ML estimates.

Q: What does ML-r2SCAN, quasi-harmonic to first order give for Ba2RaAl6O12 (Pmm2)?
A: The mean linear thermal expansion coefficient at 300 K from r2SCAN is 7.2 ppm/°C.

Q: What does ML-r2SCAN, quasi-harmonic to first order give for HfTa2Co2CuInSn2 (P3m1)?
A: The mean linear thermal expansion coefficient at 300 K from r2SCAN is 7.5 ppm/°C.

Q: What does ML-r²SCAN give for Ni2Sb (Fm-3m)?
A: The mean linear CTE at 300 K is 13.6 ppm/°C.

Q: What does ML-r2SCAN, quasi-harmonic to first order give for Tl2KCrF6 (Fm-3m)?
A: The mean linear thermal expansion coefficient at 300 K from r2SCAN is 27.2 ppm/°C.

Q: What does ML-r2SCAN, quasi-harmonic to first order give for Al2TiO5 (Pnma)?
A: The mean linear thermal expansion coefficient at 300 K from r2SCAN is 4.9 ppm/°C.

Task: estimate the ML-r²SCAN result for Ti2PbB (P63/mmc).
Answer: mean linear CTE at 300 K 8.9 ppm/°C

Task: estimate the ML-r2SCAN, quasi-harmonic to first order result for Y4SnAsS2 (Imma).
Answer: mean linear thermal expansion coefficient at 300 K from r2SCAN 11.1 ppm/°C

Task: estimate the ML-r2SCAN, quasi-harmonic to first order result for Li21ScAg28Pd15 (P-4).
Answer: mean linear thermal expansion coefficient at 300 K from r2SCAN 20.4 ppm/°C

Q: What does ML-r2SCAN, quasi-harmonic to first order give for GaNi2 (Fd-3m)?
A: The mean linear thermal expansion coefficient at 300 K from r2SCAN is 13.3 ppm/°C.

Q: What does ML-r²SCAN give for YOBr (P4/nmm)?
A: The mean linear CTE at 300 K is 16.9 ppm/°C.

Task: estimate the ML-r²SCAN result for Y2Ge5 (Pmmn).
Answer: mean linear CTE at 300 K 14.7 ppm/°C

Q: What does ML-r2SCAN, quasi-harmonic to first order give for LaSbSiO6 (P312)?
A: The mean linear thermal expansion coefficient at 300 K from r2SCAN is 3.8 ppm/°C.

Task: estimate the ML-r²SCAN result for Mo2PdB2 (Immm).
Answer: mean linear CTE at 300 K 6.6 ppm/°C

Task: estimate the ML-r2SCAN, quasi-harmonic to first order result for Nb2MnSi3 (P63/mmc).
Answer: mean linear thermal expansion coefficient at 300 K from r2SCAN 7.3 ppm/°C

Q: What does ML-r2SCAN, quasi-harmonic to first order give for Hf2ON (R-3m)?
A: The mean linear thermal expansion coefficient at 300 K from r2SCAN is 7.5 ppm/°C.

Q: What does ML-r2SCAN, quasi-harmonic to first order give for Ca7CdF16 (Fm-3m)?
A: The mean linear thermal expansion coefficient at 300 K from r2SCAN is 17.4 ppm/°C.

Q: What does ML-r2SCAN, quasi-harmonic to first order give for SrAl2 (I41/amd)?
A: The mean linear thermal expansion coefficient at 300 K from r2SCAN is 14.6 ppm/°C.

Q: What does ML-r²SCAN give for Sc4BiS2 (Pnma)?
A: The mean linear CTE at 300 K is 12.7 ppm/°C.

Q: What does ML-r²SCAN give for Ca5MnGa2N4O4 (P2/m)?
A: The mean linear CTE at 300 K is 9.8 ppm/°C.

Task: estimate the ML-r2SCAN+U result for FeMoF5 (C2/c).
Answer: mean linear CTE at 300 K 10.5 ppm/°C

Q: What does ML-r2SCAN, quasi-harmonic to first order give for Sr4PtO6 (R-3c)?
A: The mean linear thermal expansion coefficient at 300 K from r2SCAN is 11.9 ppm/°C.

Q: What does ML-r²SCAN give for Sr4TiMo3O12 (C2/m)?
A: The mean linear CTE at 300 K is 7.9 ppm/°C.

Task: estimate the ML-r²SCAN result for Li3TaS4 (P-43m).
Answer: mean linear CTE at 300 K 20.7 ppm/°C

Task: estimate the ML-r²SCAN result for Cd3Ti2O7 (P-4n2).
Answer: mean linear CTE at 300 K 8.7 ppm/°C